amorphous Hf0.7Al0.3O1.35N0.34 in contact with 4H-SiC
functional: ML-r²SCAN with hybrid band edges
remark: a learned potential made the glass; this method failed a lab check
electron barrier: 0.53 eV

BeTc5Ge2 (I4/mcm), (411)-oriented surface
functional: ML-r2SCAN meta-GGA
surface energy: 2.12 J/m²